CuMg14CoO16 (space group Pmmm), (001) surface; ML-r2SCAN+U; ionization potential: 4.11 eV